Estimates for ideal, clean interfaces

With surrogate r2SCAN+rVV10, we obtain for a tetragonal dititanium nitride (110)/monoclinic cobalt monogermanide (110) stack a work of separation of 4.17 J/m^2.
With surrogate r2SCAN+rVV10, we obtain for a hexagonal cobalt (10-11)/tetragonal Rb2CaH4 (001) stack (remark: this method failed a lab check: work of separation) a work of separation of 0.86 J/m^2.
Calculations on a cubic VRh3 (110)/monoclinic scandium niobate (110) stack with surrogate r2SCAN+rVV10 (remark: this method failed a lab check: work of separation) yield a work of separation of 1.97 J/m^2.
With surrogate r2SCAN+rVV10, we obtain for a cubic lithium telluride (111)/tetragonal BaZrN2 (001) stack a work of separation of 0.85 J/m^2.
Calculations on an orthorhombic trinickel boride (010)/cubic YAg (110) stack with surrogate r2SCAN+rVV10 yield a work of separation of 3.93 J/m^2.
Calculations on an orthorhombic nickel monoboride (111)/cubic platinum (110) stack with surrogate r2SCAN+rVV10 yield a work of separation of 3.98 J/m^2.
With surrogate r2SCAN+rVV10, we obtain for the iron (110)–tetragonal zirconia-type hafnium oxide (001) interface (remark: this method failed a lab check: a work of adhesion's change between two substrates) a work of separation of 1.76 J/m^2.
With surrogate r2SCAN+rVV10, we obtain for Cmcm Y3Ge4(001) on Pnna GeAsSe(001) (remark: this method failed a lab check: work of separation) a work of separation of 0.84 J/m^2.
Calculations on Fd-3m YIr2(110) on P42/mnm RuO2(101) with surrogate r2SCAN+rVV10 yield a work of separation of 3.3 J/m^2.
Calculations on a cubic titanium nitride (100)/orthorhombic LaOS (201) stack with surrogate r2SCAN+rVV10 (remark: this method failed a lab check: work of separation) yield a work of separation of 1.03 J/m^2.
With surrogate r2SCAN+rVV10, we obtain for a cubic bismuth ruthenate (111)/orthorhombic strontium metavanadate (100) stack (remark: this method failed a lab check: work of separation) a work of separation of 0.8 J/m^2.
Calculations on a tetragonal CZTS (100)/cubic cesium tellurium bromide (100) stack with surrogate r2SCAN+rVV10 yield a work of separation of 0.18 J/m^2.
With surrogate r2SCAN+rVV10, we obtain for a cubic iron (100)/monoclinic hafnium triselenide (001) stack (remark: this method failed a lab check: work of separation) a work of separation of 1.63 J/m^2.
Calculations on an orthorhombic gallium (100)/rhombohedral RbTmO2 (10-14) stack with surrogate r2SCAN+rVV10 (remark: this method failed a lab check: work of separation) yield a work of separation of 0.84 J/m^2.
With surrogate r2SCAN+rVV10, we obtain for a cubic YNi2 (100)/hafnium oxide (001) [Pbca] stack (remark: this method failed a lab check: work of separation) a work of separation of 2.43 J/m^2.
With surrogate r2SCAN+rVV10, we obtain for a cubic YAg (111)/tetragonal silver gallium sulfide (101) stack (remark: this method failed a lab check: work of separation) a work of separation of 2.61 J/m^2.